Approximate values from a learned model for real and hypothetical materials (not simulated directly):

formula, space group, system, method, result
SrAg2Te2, Pnma, at 300 K, ML-r²SCAN+rVV10, isotopically pure lattice thermal conductivity 0.4 W/mK
Sr8Ba4Se9S3, No. 8, -, ML-r²SCAN+rVV10, bulk modulus K 45 GPa